Output of a DFT surrogate for materials that may not exist (not first-principles results):

According to ML-DFT (r2SCAN), Mn4Co5Ga (space group P6/mmm) has a mean interband ε2 from 800 to 2500 nm of 36.4.

According to ML-DFT (r2SCAN), Ca$_5$Mn$_2$Ge (space group #140) has a mean interband ε2 from 800 to 2500 nm of 24.3.

At the ML-DFT (r2SCAN) level, Zr2Cu3Al (space group P63/mmc) shows a mean interband ε2 from 800 to 2500 nm of 45.1.

According to ML-DFT (r2SCAN), Ba$_2$Au$_4$Ga$_3$ (space group #64) has a mean interband ε2 from 800 to 2500 nm of 46.5.

According to ML-DFT (r2SCAN), PtSeS (space group #198) has a mean interband ε2 from 800 to 2500 nm of 20.8.

According to ML-DFT (r2SCAN), NiPdCuSn (space group F-43m) has a mean interband ε2 from 800 to 2500 nm of 6.7.

According to ML-DFT (r2SCAN), W$_5$MoAl$_2$ (space group #115) has a mean interband ε2 from 800 to 2500 nm of 40.1.

At the ML-DFT (r2SCAN) level, InGaBi$_5$S$_{10}$ (space group #6) shows a mean interband ε2 from 800 to 2500 nm of 3.6.

At the ML-DFT (r2SCAN) level, Mn2ZnGe (space group P4/mmm) shows a mean interband ε2 from 800 to 2500 nm of 32.5.

According to ML-DFT (r2SCAN), Y$_2$Pd$_{14}$B$_5$ (space group #141) has a mean interband ε2 from 800 to 2500 nm of 42.1.

According to ML-r2SCAN+rVV10, NiSi2Sb (space group C2/m) has a mean interband ε2 from 800 to 2500 nm of 25.6.

At the ML-DFT (r2SCAN) level, Fe2MoIrN3 (space group P21/c) shows a mean interband ε2 from 800 to 2500 nm of 39.0.

According to ML-DFT (r2SCAN), Sr$_2$PdAu$_4$Ti$_3$ (space group #115) has a mean interband ε2 from 800 to 2500 nm of 33.5.

At the ML-DFT (r2SCAN) level, Sr$_2$TaAu (space group #38) shows a mean interband ε2 from 800 to 2500 nm of 25.6.

At the ML-DFT (r2SCAN) level, V$_2$ZnC (space group #160) shows a mean interband ε2 from 800 to 2500 nm of 41.2.

At the ML-r2SCAN+rVV10 level, La4RuTeZr2 (space group Pnnm) shows a mean interband ε2 from 800 to 2500 nm of 41.1.

At the ML-DFT (r2SCAN) level, InCu3Zn9 (space group C2/m) shows a mean interband ε2 from 800 to 2500 nm of 83.8.

According to ML-DFT (r2SCAN), VTc$_4$IrPt$_4$Rh (space group #12) has a mean interband ε2 from 800 to 2500 nm of 82.6.

At the ML-DFT (r2SCAN) level, La$_2$Ni$_5$P$_4$ (space group #31) shows a mean interband ε2 from 800 to 2500 nm of 32.9.

According to ML-DFT (r2SCAN), Zr2Cu3 (space group Fdd2) has a mean interband ε2 from 800 to 2500 nm of 53.4.

At the ML-DFT (r2SCAN) level, Y$_4$RhAu$_2$Ga (space group #166) shows a mean interband ε2 from 800 to 2500 nm of 32.4.

At the ML-DFT (r2SCAN) level, YHfIr$_2$Al$_4$ (space group #12) shows a mean interband ε2 from 800 to 2500 nm of 31.5.

At the ML-DFT (r2SCAN) level, Ba$_3$La$_2$Sn$_3$As$_4$Pt$_5$ (space group #164) shows a mean interband ε2 from 800 to 2500 nm of 19.7.

According to ML-DFT (r2SCAN), CrCoNiRh (space group #47) has a mean interband ε2 from 800 to 2500 nm of 40.2.

According to ML-DFT (r2SCAN), Pd2Ni3Pt4 (space group C2/m) has a mean interband ε2 from 800 to 2500 nm of 60.7.

At the ML-r2SCAN+rVV10 level, La$_8$YHf$_3$Sb$_3$Te$_{16}$ (space group #166) shows a mean interband ε2 from 800 to 2500 nm of 6.6.

At the ML-DFT (r2SCAN) level, Au$_{12}$Ga (space group #204) shows a mean interband ε2 from 800 to 2500 nm of 41.6.

At the ML-r2SCAN+rVV10 level, Ba$_4$As$_2$N (space group #139) shows a mean interband ε2 from 800 to 2500 nm of 3.7.

At the ML-DFT (r2SCAN) level, Dy2NiRh4Al3 (space group P-4m2) shows a mean interband ε2 from 800 to 2500 nm of 43.8.

According to ML-DFT (r2SCAN), Cu$_2$HgYTeS$_3$ (space group #8) has a mean interband ε2 from 800 to 2500 nm of 3.7.

According to ML-DFT (r2SCAN), GaCu$_3$Al$_2$ (space group #123) has a mean interband ε2 from 800 to 2500 nm of 46.6.

At the ML-DFT (r2SCAN) level, TiAs$_2$Se (space group #47) shows a mean interband ε2 from 800 to 2500 nm of 24.0.